Surrogate-model predictions

- 4H-SiC, F_C-S_C complex: ML-HSE06 energy released by the reaction F_C(+1) + S_C(+1) → F_C–S_C(+2) 0.89 eV
- monoclinic HfO2 [P21/c], complex of Fe in place of one Hf atom and Te in place of one O atom: ML-estimated HSE06 Fermi-level-dependent binding energy at the conduction band's bottom 0.88 eV
- wurtzite GaN, N_Ga-O_N complex: ML-HSE06 binding energy (positive if they attract) (N_Ga(+1) + O_N(+1) → N_Ga–O_N(+2)) 0.3 eV
- HfZrO4 [Pc], first-neighbour pair formed by substitutional Si on the O site and the Mg_Zr substitutional defect, an ordered alloy: estimated HSE06 association energy for Mg_Zr(-2) + Si_O(0) → Mg_Zr–Si_O(-2) 0.55 eV
- monoclinic ZrO2, I on the O sublattice as a nearest neighbour of a single Si atom replacing Zr: ML-HSE06 binding energy for I_O(+1) + Si_Zr(0) → I_O–Si_Zr(+1) 1.62 eV